ML estimates for possibly hypothetical materials (not simulated directly).

TaNi2Ga/Si(110) Schottky contact, with interfacial Sc | ML-r²SCAN with HSE06 band edges (remark: this method failed a lab check) | Schottky barrier to the conduction band: 0.3 eV
Cs3CuSi2TeSe3S2 (P-1) | ML-r²SCAN | high-frequency dielectric constant ε_∞ (r2SCAN): 4.0
CoGaO3 (Imm2) | ML-r²SCAN+U | hole mass: 4 m0
Ba2NiO3 (C2/c), Ba and Ni on each other's sites, charge: 0 | ML-r²SCAN+U | formation energy of a pair of neighbouring anti-site defects: 3.9 eV
CaCoIr (Imma) | ML-r²SCAN | ω_p: 3.9 eV
Ca2SnPF3 (P21), absolute temperature 300 K | ML-r²SCAN | monoisotopic lattice thermal conductivity: 2.1 W/(m·K)
Ti2SiSb3 (P-4m2), (001) surface | ML-r²SCAN | r²SCAN ΔE_ads(H): -0.1 eV
TiO(CO3) (Fdd2), (010) surface | ML-r²SCAN | ionization potential (IP): 8.2 eV
NbGe2 on ZnSe(110) | ML-r²SCAN | specific interface energy γ_i: 1.2 J/m^2
Pt5Cu2Sn (P-4m2) | ML-r²SCAN | bulk elastic modulus: 217 GPa
Ti2ON2 (I4/mmm) | ML-HSE | optical permittivity ε_opt: 7.1
PoO2 (Fdd2), chlorine-on-oxygen substitution | ML-r²SCAN with HSE06 band edges (remark: further charges may be stable) | E(0/-1) - E_VBM: 2.8 eV